formula  space group  system  functional  ionization energy [eV]
PaRb3Ge2Se6  C2/m  (010) surface  ML-r²SCAN  4.17
Rb3AgSi4  Pmmn  (012) surface  ML-r²SCAN  2.32
K3GdZrCu2Te4S2  C222  (001) surface  ML-r²SCAN  2.70
Ta2Ba2O7  Cmcm  (010) surface  ML-r2SCAN+rVV10  7.30
SrRa2O3  Immm  (121) surface  ML-r2SCAN+rVV10  3.09
RhLiSi2O6  P6_3/mmc  (10-12) surface  ML-r²SCAN  5.89
AuCaInS3  I-42d  (102) surface  ML-r2SCAN+rVV10  5.39
Y2Ca3S6  C2/m  (001) surface  ML-r2SCAN+rVV10  4.30